Surrogate-model predictions

compound, method, remark, separation work [J/m²]
rhombohedral Ti5Al2C3(0001)/cubic Ca(111) junction, ML-r²SCAN+rVV10, -, 2.03
hexagonal NbN(10-10)/hexagonal HfB2(10-11) junction, ML-r²SCAN+rVV10, -, 3.02
tetragonal Mn3Ga(001)/cubic BaSnO3(100) junction, ML-r²SCAN+rVV10, this method failed a lab check: work of separation, 2.45
tetragonal FePt(101)/face-centered cubic Pb(100) junction, ML-r²SCAN+rVV10, -, 1.95